ML-hybrid DFT (HSE06) predicts that the point defect Ge_{P} in monoclinic Na3InP2 (sodium indium phosphide) (P21/c, monoclinic) (remark: further charges may be stable) has a (0/+1) donor level above the valence band of 0.17 eV.